# Machine-learning estimates

formula, symmetry, method, imaginary part of the interband dielectric function at 0.75 eV
Hf2RhAl3, Pmma, ML-r2SCAN, 45.4